Approximate values from a learned model for materials that may not exist.

Crystal  Symmetry  Theory  Result
LaZnAl₄  Cmmm, No. 65  ML-r2SCAN  imaginary dielectric function ε2 (interband only) at 0.5 eV 90
CaTa₂CN₂  P6̄, No. 174  ML-r2SCAN  single-crystal elastic constant C12 128 GPa